YSc2Mg5 (space group I4/mmm, no. 139) by ML-r²SCAN → phonon contribution to the Helmholtz free energy (T = 200 K) 12.5 meV/atom
ZrCo3B2 (space group R-3m) by ML-r²SCAN → ε″(633 nm) 25.7
ScTi3Mn8 (space group Cm, no. 8) by ML-r²SCAN → spin polarization of the current 19 %
K10Mn2Ag5Au3 (space group I222, no. 23) by ML-r²SCAN+rVV10 shifted to the HSE06 gap → energy at which direct absorption first reaches 10 per micrometre 1.76 eV
RbYSnCl6 (space group P312, no. 149) by ML-r²SCAN+rVV10 → E_CB2 − E_CB1 0.14 eV
Ca2Ag6Ga3 (space group P-62m, no. 189) by ML-r²SCAN → opaque-surface solar absorptance α_sol 26.9 %
FeAgAs2PO9 (space group Pnma, no. 62), calculated at 300 K by ML-r²SCAN+U → thermal-conductivity-weighted median phonon lifetime 1.29 ps
Sc (0001)/ThH2-structured Pt2Si (112) by ML-r²SCAN+rVV10 (remark: this method failed a lab check) → work of adhesion Wad (at most 2γ_metal) 3.08 J/m^2